Crystal & Functional & Remark & Young's modulus E [GPa] \\
\hline
amorphous Ni$_{43}$W$_{12}$Mo$_8$N$_{37}$ & ML-DFT-r2SCAN & a learned potential made the glass; the modulus is about 15% above a fully relaxed glass's & 131 \\
amorphous Co32H38B11Ta19 at 2.051 g/cm³ & ML-r²SCAN+rVV10 & a learned potential made the glass & 166 \\
amorphous Al57Si36Co7 oxide & ML-r²SCAN+rVV10 & a learned potential made the glass & 108 \\
amorphous Nb$_{67}$La$_{33}$ & ML-r²SCAN+rVV10 & a learned potential made the glass & 48.0 \\
amorphous Si$_{0.5}$Al$_{0.37}$Ca$_{0.13}$O$_{0.674}$N$_{0.674}$ & ML-r²SCAN+rVV10 & a learned potential made the glass & 157 \\
amorphous Ga$_{35}$Si$_{16}$Sb$_{22}$S$_{27}$ & ML-r²SCAN+rVV10 & a learned potential made the glass & 57 \\
amorphous Al49Hf34P17 oxide & ML-r²SCAN+rVV10 & a learned potential made the glass & 123 \\
amorphous (ZnO)$_{0.539}$(Ga$_2$O$_3$)$_{0.124}$(SiO$_2$)$_{0.213}$(SnO$_2$)$_{0.124}$ & ML-r²SCAN+rVV10 & a learned potential made the glass & 95 \\
amorphous Sn17Te52Se19S12 & ML-r²SCAN+rVV10 & a learned potential made the glass & 20.1 \\
amorphous (ZrO$_2$)$_{0.5}$(TeO$_2$)$_{0.413}$(Nb$_2$O$_5$)$_{0.087}$ & ML-r²SCAN+rVV10 & a learned potential made the glass & 75 \\
amorphous (SnO$_2$)$_{0.701}$(In$_2$O$_3$)$_{0.123}$(Al$_2$O$_3$)$_{0.117}$(Ga$_2$O$_3$)$_{0.058}$ & ML-r²SCAN+rVV10 & a learned potential made the glass & 131 \\
amorphous Ta$_{17}$Ti$_{11}$B$_{72}$ & ML-DFT-r2SCAN & a learned potential made the glass; the modulus is about 15% above a fully relaxed glass's & 281 \\
amorphous Ga$_{23}$Al$_2$Se$_{75}$ & ML-r²SCAN+rVV10 & a learned potential made the glass & 21.1 \\
amorphous Hf$_{63}$Ta$_{14}$P$_{23}$ & ML-DFT-r2SCAN & a learned potential made the glass; the modulus is about 15% above a fully relaxed glass's & 141 \\
amorphous B$_{55}$C$_{27}$N$_{18}$ (3.109 g/cc) & ML-r²SCAN+rVV10 & a learned potential made the glass & 585 \\
amorphous Sb$_9$Te$_{26}$Se$_{65}$ & ML-r²SCAN+rVV10 & a learned potential made the glass & 16.3 \\
amorphous (ZrO$_2$)$_{0.919}$(Sc$_2$O$_3$)$_{0.081}$ & ML-r²SCAN+rVV10 & a learned potential made the glass & 141 \\
amorphous Si$_{65}$C$_{35}$ (at.%, 2.449 g/cc) & ML-r²SCAN+rVV10 & a learned potential made the glass & 169 \\
amorphous (ZrO$_2$)$_{0.888}$(Y$_2$O$_3$)$_{0.07}$(HfO$_2$)$_{0.043}$ & ML-r²SCAN+rVV10 & a learned potential made the glass & 138 \\
amorphous Ge$_5$Se$_{66}$S$_{29}$ & ML-r²SCAN+rVV10 & a learned potential made the glass & 10.8 \\
amorphous (SnO$_2$)$_{0.69}$(Ga$_2$O$_3$)$_{0.149}$(SiO$_2$)$_{0.103}$(ZnO)$_{0.057}$ & ML-r²SCAN+rVV10 & a learned potential made the glass & 121 \\
amorphous Sr$_{18}$Sb$_{27}$Se$_{55}$ & ML-r²SCAN+rVV10 & a learned potential made the glass & 24.5 \\
amorphous Ge$_{32}$P$_{10}$Se$_{58}$ & ML-r²SCAN+rVV10 & a learned potential made the glass & 20.4 \\
amorphous Hf$_{0.52}$Y$_{0.48}$O$_{1.112}$N$_{0.432}$ & ML-r²SCAN+rVV10 & a learned potential made the glass & 130 \\
a-Si0.86La0.08P0.06Ox & ML-r²SCAN+rVV10 & a learned potential made the glass & 63 \\
amorphous Zr50Mg32P18 oxynitride with 47% N & ML-r²SCAN+rVV10 & a learned potential made the glass & 137 \\
amorphous Ag$_{14}$Ge$_{23}$Te$_{24}$Se$_{39}$ & ML-r²SCAN+rVV10 & a learned potential made the glass & 25.4 \\
amorphous Fe$_{47}$Al$_{10}$B$_{43}$ & ML-DFT-r2SCAN & a learned potential made the glass; the modulus is about 15% above a fully relaxed glass's & 220 \\
amorphous Ta83Zr17 oxide & ML-r²SCAN+rVV10 & a learned potential made the glass & 97 \\
amorphous Ge49Sn9Te25Se17 & ML-r²SCAN+rVV10 & a learned potential made the glass & 36.5 \\
amorphous (Al$_2$O$_3$)$_{0.55}$(P$_2$O$_5$)$_{0.45}$ & ML-r²SCAN+rVV10 & a learned potential made the glass & 79 \\
amorphous (In$_2$O$_3$)$_{0.21}$(SnO$_2$)$_{0.42}$(ZnO)$_{0.306}$(Ga$_2$O$_3$)$_{0.064}$ & ML-r²SCAN+rVV10 & a learned potential made the glass & 113 \\